Compound	Symmetry	Functional	Longitudinal sound velocity vL [km s⁻¹]
orthorhombic CdMg2Al	Pmmm	ML-r2SCAN meta-GGA	4.78
Na2GeSi3O9	P63/m	ML-r2SCAN meta-GGA	7.33